Surrogate-model predictions for known or invented materials (not simulated directly):

Calculations on Al₀.₈₃Mg₀.₁₇O₁.₄₂ glass with ML-r²SCAN with HSE06's shift (remark: a learned potential made the glass; this method failed a lab check) yield an estimated optical band gap (Tauc) of 5.3 eV.